ML-r2SCAN shifted to the HSE06 gap predicts that Al2HgSe2 (space group R-3m, rhombohedral) has a refractive index at a wavelength of 589 nm of 2.8.